Machine-learning estimates, not calculations

* quartz (SiO2) (space group #154), H-C pair (H_{i}–C_{i}): estimated HSE06 hybrid DFT (remark: shallow levels aren't counted) ε(0/1-) − Ev 4.53 eV
* wurtzite BeO (space group #186), W-Cl pair (W_{Be}–Cl_{O}): ML-predicted HSE06 hybrid DFT binding energy (Cl_{O} (q = +1) + W_{Be} (q = +3) → (Cl_{O}-W_{Be}) (q = +4), positive if bound) -1.82 eV
* β-Ga2O3 (space group #12), Cu-C pair (Cu_{i}–C_{O}): ML-estimated HSE06 hybrid DFT (remark: shallow levels aren't counted) ε(2+/1+) − Ev 2.07 eV
* beta-SiC, O-Ni pair (O_{i}–Ni_{i}): ML-estimated HSE06 hybrid DFT binding energy (neutral pair from neutral constituents, positive if bound) 0.77 eV
* monoclinic HfO2 (space group P21/c), Te on O's site next to interstitial H: estimated HSE06 hybrid DFT (remark: shallow levels aren't counted) ε(5+/3+) − Ev 1.05 eV
* corundum (Al2O3), K-C pair (K_{i}–C_{O}): surrogate HSE06 hybrid DFT binding energy (C_{O} (q = +4) + K_{i} (q = +1) → (C_{O}-K_{i}) (q = +5), positive if bound) -0.88 eV
* cubic CeO2, N-K pair (N_{O}–K_{Ce}): ML-HSE06 hybrid DFT (remark: shallow levels aren't counted) ε(2+/1+) − Ev 1.64 eV
* Si2N2O (space group #36), vacancy-Y pair (V_{O}–Y_{Si}): surrogate HSE06 hybrid DFT binding energy (Y_{Si} (q = -1) + V_{O} (q = 0) → (Y_{Si}-V_{O}) (q = -1), positive if bound) 1.2 eV
* monoclinic ZrO2 (space group #14), W-Ga pair (W_{Zr}–Ga_{Zr}): ML-HSE06 hybrid DFT (remark: shallow levels aren't counted) ε(1+/0) − Ev 3.24 eV
* 2H-WSe2 (space group P63/mmc), Ag on W's site next to Te on Se's site: ML-HSE06 hybrid DFT binding energy (neutral pair from neutral constituents, positive if bound) 0.25 eV
* Al5Y3O12 (space group #230), O-vacancy-assisted migration of O-site Se, garnet, q = +2: ML-estimated HSE06 hybrid DFT migration barrier 2.06 eV
* rhombohedral AlLaO3 (space group #167), Sn-Re pair (Sn_{La}–Re_{Al}): surrogate HSE06 hybrid DFT binding energy (neutral pair from neutral constituents, positive if bound) 1.11 eV
* wurtzite AlN (space group #186), As-As pair (As_{N}–As_{N}): ML-predicted HSE06 hybrid DFT (remark: shallow levels aren't counted) ε(2+/1+) − Ev 1.8 eV
* AlAs (space group #216), W diffusing interstitially, zinc-blende, q = +1: ML-estimated r2SCAN meta-GGA migration barrier 1.19 eV
* Cu2O (space group Pn-3m), Cl on O's site next to F on O's site: surrogate HSE06 hybrid DFT binding energy (neutral pair from neutral constituents, positive if bound) 0.98 eV
* Y2O3 (space group #206), Y-vacancy-assisted migration of Y-site Ni, bixbyite, q = -2: estimated r2SCAN meta-GGA migration barrier 2.49 eV